Approximate values from a learned model for possibly hypothetical materials (not first-principles results):

[ML-r2SCAN+rVV10] C6H16Br2O10Te2V2 (P-1): elastic constant C12 = 11 GPa
[ML-r2SCAN+rVV10] AlPr3N (No. 221): elastic constant C12 = 39 GPa
[ML-r2SCAN+rVV10] SrLuAgTe3 (Cmcm): elastic constant C12 = 31 GPa
[ML-DFT-r2SCAN] CaSrVO4 (I4mm): elastic constant C12 = 64 GPa
[ML-DFT-r2SCAN] Co3FeLu4C4 (No. 47): elastic constant C12 = 66 GPa
[ML-DFT-r2SCAN] BiAu6Ga (No. 123): elastic constant C12 = 109 GPa
[ML-r2SCAN+rVV10] Sn11H7Mg2N3O7 (No. 2): elastic constant C12 = 16 GPa
[ML-DFT-r2SCAN] Li3Ho2InSe4S2 (R-3m): elastic constant C12 = 32 GPa